According to ML-r²SCAN, Ba2CuZn2P3 (space group P63/mmc) has an energy offset of the second conduction band from the first of 0.08 eV.

At the ML-r²SCAN level, CuHgPO4 (space group C2/m) shows an energy offset of the second conduction band from the first of 0.19 eV.